ML estimates for real and hypothetical materials (not simulated directly)

When the (11-1) facet of K2Li2ZrSe4 (space group C2/m) is calculated with ML-r2SCAN+rVV10, the γ_surf is 0.41 J/m^2. We ran ML-DFT (r2SCAN) on TlAg16B15Se32 (space group I-4) and found that its effective mass of a hole (m*h) is 1.54 m_e. When the Hg0.6875Zn0.3125S0.0625Te0.9375/CdSe heterojunction grown on CdTe(001) is calculated with ML-HSE06 + SOC (remark: this method failed a lab check), the VBM of Hg0.6875Zn0.3125S0.0625Te0.9375 relative to CdSe is 0.75 eV. We ran ML-r2SCAN+rVV10 on RuGa31Bi8As24 (space group Cm) and found that its estimated bandgap energy is 0.04 eV.